Provenance: each value below was estimated by a machine-learned model emulating the named method, and none was calculated or measured. Some random noise has been added.

Turning to the B_i defect at the interface of amorphous SiO2 on Si(001) (remark: an idealized interface; a learned potential made the glass), the estimated r²SCAN bulk-to-interface transfer energy (dopant energy at the best interface site minus that in the semiconductor) amounts to about -1.9 eV.
For the Bi_Ge substitutional defect at an interface site in the Sr/Ge(111) stack (remark: an idealized interface), the solute segregation energy (energy with the dopant at its preferred interface site less that with it in the semiconductor) expected from estimated r²SCAN is -1.25 eV.
Turning to Pd on Be's site next to Se on O's site in wurtzite BeO (P63mc), the estimated HSE binding energy (energy released on pairing) for neutral defects amounts to 1.9 eV.
The entry for a nearest-neighbor Ni_i–Pd_i pair in zinc-blende ZnS (F-43m) records the estimated HSE association energy (neutral pair from neutral constituents, positive = bound) as about 1.5 eV.
According to estimated HSE, the E_bind for neutral defects (> 0 is attractive) for F on O's site next to interstitial Pd in hexagonal La2O3 (P-3m1) equals about 0.3 eV.
What does estimated HSE give for the attachment energy (one extra neutral interstitial joining a neutral cluster, positive if bound) of interstitial chromium trapped by a vacancy whose nearest neighbours include one Zn in diamond cubic Si (Fd-3m)? 2.8 eV.
For a system consisting of diamond cubic Si (Fd-3m) containing the nickel interstitial attached to a complex of one vacancy and three Be on adjoining lattice sites, the estimated HSE sequential binding energy (energy with which the preformed neutral cluster holds one further neutral interstitial) is about 1.72 eV.
System: a cluster of three N and one Ga substituted next to a vacancy in diamond-cubic Ge (No. 227); functional: estimated HSE; overall cluster binding energy (all species neutral, positive when more stable than the fully separated parts): 5.7 eV.
With the estimated r²SCAN functional, the relaxed work of separation (impurity left on the energetically preferred surface) for an overlayer of Nb(110) on TiAl-ended Ti3AlN(111) (antiperovskite type) with 8.0 magnesium atoms per square nanometre at the buried interface (remark: not checked against measurements) works out to about 1.95 J/m2.
For a system consisting of a substitutional zinc atom located at the Si(111)/V3Ge (relaxed from COD 1538974) boundary (remark: an idealized interface), the estimated r²SCAN interface segregation energy (lowest-energy interface site minus semiconductor bulk site) is -2.4 eV.
For the Mo vacancy and an adsorbed sulfur atom on neighbouring sites in 1L-MoS2, the pairing energy (isolated neutral defects minus neutral pair, positive if bound) at the estimated HSE level of theory is 1.9 eV.
For reference, the estimated HSE Eb (neutral pair from neutral constituents, isolated defects minus complex) for Pd_{Si}-P_{Si} in zinc-blende Si0.5Ge0.5 (F-43m, #216, an ordered alloy) is about 1.54 eV.
In the case of carbon on a host lattice site at the junction of amorphous Al2Ti2O7 and Si(001) (remark: an idealized interface; a learned potential made the glass), the segregation energy from estimated r²SCAN is -1.16 eV.
Estimated r²SCAN separation energy per unit area (after relaxation, impurity kept on the side that minimizes the energy) for the Ru(0001)-on-MoO2(100) (tugarinovite type) interface carrying 11.0 fluorine atoms per square nanometre (remark: not checked against measurements): 0.9 J/m2.
Based on estimated r²SCAN+rVV10, the relaxed interfacial work of separation for the Ir(001)/Ni2Si(210) (Co2Si type) interface after the addition of 0.88 ML of manganese (remark: this method has passed no lab check, and failed one on pairs that react) is estimated at about 5.04 J/m2.
